Q: What does ML-r2SCAN+rVV10 give for amorphous 77WO3-23ZrO2 (mol%) (remark: a learned potential made the glass)?
A: The Young's modulus E is 44.0 GPa.

Q: What does ML-r2SCAN give for a neutral N vacancy in Sr2BeN2 (space group I4/mmm) (N-rich)?
A: The defect formation enthalpy ΔH_f is 2.90 eV.

Task: estimate the ML-HSE06 result for La2PdRh3Sb4 (space group P-4m2).
Answer: estimated electronic band gap 0.00 eV

Task: estimate the ML-r2SCAN+rVV10 with HSE06 band edges result for C2/m AlWO4(20-1) on P-4m2 InGaP2(100) [zincblende (110)].
Answer: hole barrier from the film into the substrate -1.28 eV

Q: What does ML-HSE06 give for LuO(OH) (space group P21/m)?
A: The high-frequency dielectric constant ε_∞ is 3.40.

Task: estimate the ML-r2SCAN+rVV10 result for amorphous Si39H50O11 (1.941 g/cc) (remark: a learned potential made the glass).
Answer: formation energy -0.37 eV atom⁻¹

Q: What does ML-r2SCAN give for Zr3Co2Si2B5 (space group P2/m)?
A: The estimated electronic band gap is 0.00 eV.

Task: estimate the ML-r2SCAN result for a neutral Pd vacancy in ZrCuPd2 (space group P4/nmm) (in the palladium-rich limit).
Answer: defect formation enthalpy ΔH_f 1.97 eV

Q: What does an ML model of the study of a defect (r2SCAN, against HSE06's band edges) give for interstitial Br in Bi12SnO20 (space group I23) (remark: further charges may be stable)?
A: The E_f(defect) at E_F = (E_V + E_C)/2 for the most favorable chemical potentials is 3.27 eV.

Q: What does ML-r2SCAN give for a crystalline Hf3WC4 electrode on amorphous SiO2 (remark: a learned potential made the glass)?
A: The work per unit area to separate the interface without relaxation is 1.07 J m-2.

Q: What does ML-r2SCAN+D3 give for amorphous Ge40Si19Sb7S20Te14 (remark: a learned potential made the glass)?
A: The estimated band gap E_g excluding band-tail states is 1.25 eV.

Q: What does ML-r2SCAN with HSE06 band edges give for a Zr-on-Er substitution in NaErO2 (space group C2/c) (growth conditions most conducive to defect formation) (remark: further charges may be stable)?
A: The defect formation enthalpy with the Fermi energy at midgap is -1.06 eV.

Q: What does ML-r2SCAN+U give for Sn2CNO8 (space group P32)?
A: The bulk modulus B_0 is 39.1 GPa.

Task: estimate the ML-r2SCAN result for amorphous 40.8Ga2O3-59.2HfO2 (mol%) (remark: a learned potential made the glass).
Answer: static relative permittivity 14.5

Task: estimate the ML-r2SCAN result for BiRhIrO6 (space group P42nm).
Answer: estimated electronic band gap 0.00 eV

Task: estimate the ML-r2SCAN+rVV10 result for Fe(110) deposited on HfO2(110) (polar orthorhombic hafnia type) (remark: this method failed a lab check).
Answer: interfacial cleavage energy 2.01 J m-2

Q: What does ML-r2SCAN+rVV10 give for Pb(111) deposited on FeSi-structured CoSi(001) (remark: this method failed a lab check)?
A: The interfacial cleavage energy is 1.58 J m-2.

Q: What does ML-HSE06 give for Cu2CaMg3F12 (space group P-1)?
A: The estimated electronic band gap is 5.27 eV.

Q: What does ML-r2SCAN give for a largely disordered Sc3Ir electrode on amorphous ZrO2, with 4.5 interfacial O atoms per nm² (remark: a learned potential made the glass; this method failed a lab check)?
A: The effective metal work function is 3.47 eV.

Task: estimate the ML-r2SCAN result for a TiIr3 contact to Si(100), with Hf segregated at the interface.
Answer: interfacial energy per unit area (γ_int) -0.39 J m-2

Q: What does ML-r2SCAN give for the (100) face of BaY2S4 (space group Cmce)?
A: The IP is 5.49 eV.

Q: What does an ML model of a dielectric-dependent hybrid with spin–orbit coupling give for the interface of β-AlIn0.25Ga0.75O3 with β-Al0.5In0.5GaO3, (001) orientation, at the in-plane lattice constant of β-Ga2O3 (remark: this method failed a lab check)?
A: The hole barrier from the first layer into the second layer is -0.36 eV.

Q: What does ML-r2SCAN+rVV10 with HSE06 band edges give for V2O5(001) on top of MgF2(101), coincidence cell 2?
A: The hole barrier from the film into the substrate is 0.23 eV.

Task: estimate the ML-r2SCAN+rVV10 result for YPd3(100)/fcc Co(100) (remark: this method failed a lab check).
Answer: work of separation (WoS) 3.70 J m-2

Task: estimate the ML-r2SCAN+U result for CeCoF7 (space group R-3).
Answer: estimated electronic band gap 2.20 eV

Q: What does ML-HSE06 give for amorphous As67Te33 (remark: a learned potential made the glass)?
A: The estimated band gap E_g excluding band-tail states is 1.42 eV.

Task: estimate the ML-r2SCAN result for amorphous P44Si34Hf22 (remark: a learned potential made the glass; the modulus is about 15% above a fully relaxed glass's).
Answer: Young's modulus E 97 GPa

Task: estimate the ML-r2SCAN result for FeCo4SiW2 (space group I4/mmm).
Answer: G-modulus 126 GPa

Task: estimate the ML-r2SCAN result for the (10-10) surface of Sr2InGaO5 (space group P63/mmc) (from the bulk band edges).
Answer: IP 4.89 eV

Q: What does ML-r2SCAN with HSE06 band edges give for a Ta3Au contact to Si(100), with Al segregated at the interface (remark: this method failed a lab check)?
A: The Schottky barrier to the conduction band is 0.42 eV.

Task: estimate the ML-r2SCAN+rVV10 result for amorphous Si0.7Al0.3O0.849N0.667 (remark: a learned potential made the glass).
Answer: formation energy -2.11 eV atom⁻¹

Task: estimate the ML-r2SCAN result for Ag2ZnHfTe4 (space group I-4).
Answer: lattice contribution to the thermal conductivity at room temperature (directional average, single isotope per element, r2SCAN + BTE) 0.89 W/mK